the amorphous Ti₀.₆Hf₀.₄O₁.₂₂N₀.₅₂/4H-SiC interface was studied in ML-r2SCAN with hybrid band edges (remark: a learned potential made the glass; this method failed a lab check), where its conduction-edge offset (insulator relative to the semiconductor) equals -0.68 eV.